Estimates for ideal, clean interfaces

[ML-r2SCAN+rVV10] Ge₂Sb₂Te₅(0001) [P3̄m1]/BaCu₂Se₂(100) [Pnma] stack: W_sep = 0.57 J/m²
[ML-r2SCAN+rVV10] FeAl₃Si₂(100) [Pbcn]/Cu₂ZnSiS₄(110) [Pmn2₁] stack (remark: this method failed a lab check: work of separation): W_sep = 0.87 J/m²
[ML-r2SCAN+rVV10] Bi₂Al₄O₉(010) [Pbam]/MgAl₂O₄(110) [Fd3̄m] stack: W_sep = 0.77 J/m²
[ML-r2SCAN+rVV10] Fm-3m Co(111) on P3121 AlAsO4(0001) (remark: this method failed a lab check: work of separation): W_sep = 1.43 J/m²
[ML-r2SCAN+rVV10] Zr₃Te(100) [I4̄]/BaCu₂O₂(001) [I4₁/amd] stack (remark: this method failed a lab check: work of separation): W_sep = 2.64 J/m²
[ML-r2SCAN+rVV10] PtGe₂(101) [Pnnm]/Sr₃Ti₂O₇(001) [I4/mmm] stack (remark: this method failed a lab check: work of separation): W_sep = 1.08 J/m²
[ML-r2SCAN+rVV10] R-3m PdCoO2(01-12) on Fd-3m LaPt2(111): W_sep = 3.08 J/m²
[ML-r2SCAN+rVV10] Be(101̄1) [P6₃/mmc]/Pt₂B(101̄0) [P6₃/mmc] stack: W_sep = 3.77 J/m²